Predictions of a model fitted to DFT for known or invented materials (not first-principles results)

When the (011) surface of Sc2O3 (space group Cmcm) is calculated with ML-r²SCAN+U, the valence band maximum below the vacuum level is 6.96 eV. We ran ML-r2SCAN meta-GGA on a neutral Sn vacancy in Remeika phase Sn13Ir4Sr3 (tin chemical potential at its upper limit) and found that its formation energy E_f is 0.93 eV. When the (11-1) surface of Li8Mn3Si4O15 (space group C2) is calculated with ML-r²SCAN+rVV10, the valence band maximum below the vacuum level is 4.00 eV. We ran ML-r2SCAN meta-GGA on LaK3Te2O9 (space group P63/mmc, no. 194) and found that its me* is 0.59 mₑ.